Estimates for ideal, clean interfaces

Crystal & Method & Remark & Result \\
\hline
Ti₂AlN(0001) (P6₃/mmc)/Co₂Si(001) (Pnma) & ML-estimated r2SCAN+rVV10 & - & interface separation energy 4.93 J/m2 \\
AlB₂(0001) (P6/mmm)/YGe(010) (Cmcm) & ML-estimated r2SCAN+rVV10 & - & interface separation energy 2.66 J/m2 \\
Rh(001) on Al-ended Nb2AlC(0001) (211 MAX structure) & ML-estimated r2SCAN+rVV10 & this method has passed no lab check, and failed one on pairs that react & work of interfacial separation per unit area 5.77 J/m2 \\
CuAu(101) deposited on BaO-ended BaTiO₃(001) (cubic perovskite structure) & ML-estimated r2SCAN+rVV10 & this method failed a lab check: a work of adhesion's change between two substrates & work of interfacial separation per unit area 0.74 J/m2 \\
Au(111) (Fm3̄m)/SrF₂(111) (Fm3̄m) & ML-estimated r2SCAN+rVV10 & this method failed a lab check: work of separation & interface separation energy 0.48 J/m2 \\
Ti₅Te₄(100) (I4/m)/Sc₂S₃(001) (Fddd) & ML-estimated r2SCAN+rVV10 & this method failed a lab check: work of separation & interface separation energy 0.75 J/m2 \\
Rh₂P(100) (Fm3̄m)/LaCuO₃(011̄2) (R3̄c) & ML-estimated r2SCAN+rVV10 & - & interface separation energy 3.95 J/m2 \\
Nb₆C₅(111̄) (C2/m)/VN(100) (Fm3̄m) & ML-estimated r2SCAN+rVV10 & - & interface separation energy 2.5 J/m2 \\
ScAlN₂(010) (Pmc2₁) [wurtzite (10-10)]/CdF₂(111) (Fm3̄m) & ML-estimated r2SCAN+rVV10 & - & interface separation energy 1.78 J/m2 \\
Au(001) deposited on V-ended V₃Si(111) (A15 structure) & ML-estimated r2SCAN+rVV10 & this method has passed no lab check, and failed one on pairs that react & work of interfacial separation per unit area 3.59 J/m2 \\
Pmmn RuB2(110) on Fm-3m Tl2PtCl6(110) & ML-estimated r2SCAN+rVV10 & this method failed a lab check: work of separation & interface separation energy 0.76 J/m2 \\
YGa₂(0001) (P6/mmm)/LiO(101̄0) (P6₃/mmc) & ML-estimated r2SCAN+rVV10 & this method failed a lab check: work of separation & interface separation energy 5.38 J/m2 \\
TiAl(101) deposited on BaO(001) (rock salt structure) & ML-estimated r2SCAN+rVV10 & this method failed a lab check: a work of adhesion's change between two substrates & work of interfacial separation per unit area 1.12 J/m2 \\
P-4m2 AlGaAs2(100) [zincblende (110)] on Fm-3m NiO(100) & ML-estimated r2SCAN+rVV10 & - & interface separation energy 0.93 J/m2 \\
Nb₃Sn(100) (Pm3̄n)/In(110) (I4/mmm) & ML-estimated r2SCAN+rVV10 & - & interface separation energy 2.53 J/m2 \\
Zr₂InN(101̄0) (P6₃/mmc)/Dy(0001) (P6₃/mmc) & ML-estimated r2SCAN+rVV10 & - & interface separation energy 1.93 J/m2 \\
Fm-3m Mg2Sn(110) on P21/c LaVO4(001) & ML-estimated r2SCAN+rVV10 & - & interface separation energy 0.98 J/m2 \\
ScAlN₂(110) (Pmc2₁) [wurtzite (10-10)]/RbSmSe₂(101̄1) (R3̄m) & ML-estimated r2SCAN+rVV10 & - & interface separation energy 0.82 J/m2 \\
Ccce AuSn4(110) on P63/mmc Co(10-11) & ML-estimated r2SCAN+rVV10 & - & interface separation energy 2.77 J/m2 \\
Fe(110) (Im3̄m)/CoSi(111) (P2₁3) & ML-estimated r2SCAN+rVV10 & - & interface separation energy 4.07 J/m2 \\
R-3m Ba2PCl(10-14) on Pm-3m RbCaF3(110) & ML-estimated r2SCAN+rVV10 & - & interface separation energy 0.53 J/m2 \\
NbC(100) (Fm3̄m)/ZnSe(110) (F4̄3m) & ML-estimated r2SCAN+rVV10 & this method failed a lab check: work of separation & interface separation energy 0.54 J/m2 \\
TaS₂(0001) (P6₃/mmc)/CaTi₂O₄(001) (Cmcm) & ML-estimated r2SCAN+rVV10 & - & interface separation energy 2.12 J/m2 \\
NaRhO₂(0001) (R3̄m)/ZnS(110) (F4̄3m) & ML-estimated r2SCAN+rVV10 & - & interface separation energy 0.59 J/m2 \\
Pa(110) (I4/mmm)/Cs₂PtCl₆(111) (Fm3̄m) & ML-estimated r2SCAN+rVV10 & this method failed a lab check: work of separation & interface separation energy 1.68 J/m2 \\
InBi(001) (P4/nmm)/W₅Si₃(100) (I4/mcm) & ML-estimated r2SCAN+rVV10 & - & interface separation energy 1.57 J/m2 \\
P4/mmm MnIr(110) on P-3m1 TiSe2(0001) & ML-estimated r2SCAN+rVV10 & - & interface separation energy 1.57 J/m2 \\
LaB₆(111) (Pm3̄m)/InGaO₃(0001) (P6₃/mmc) & ML-estimated r2SCAN+rVV10 & this method failed a lab check: work of separation & interface separation energy 1.47 J/m2 \\
DyH₂(110) (Fm3̄m)/YSi₂(112̄0) (P6/mmm) & ML-estimated r2SCAN+rVV10 & - & interface separation energy 1.25 J/m2 \\
Pd₄S(110) (P4̄2₁c)/ZrH₂(101) (I4/mmm) & ML-estimated r2SCAN+rVV10 & - & interface separation energy 3.24 J/m2 \\
ThNi₂(101̄1) (P6/mmm)/Al(111) (Fm3̄m) & ML-estimated r2SCAN+rVV10 & - & interface separation energy 2.76 J/m2 \\
NdMg₂(100) (Fd3̄m)/YGe₃(010) (Cmcm) & ML-estimated r2SCAN+rVV10 & - & interface separation energy 2.67 J/m2 \\